# Neural-network predictions for possibly hypothetical materials (not calculations)

Calculations on Ce₂Pr₃BiH₁₂ (Pmc2₁) with ML-r2SCAN meta-GGA yield a mean electron effective mass of 1.6 electron masses. Calculations on NaLiTiS₃ (Cm) with ML-r2SCAN meta-GGA yield a mean electron effective mass of 1.4 electron masses.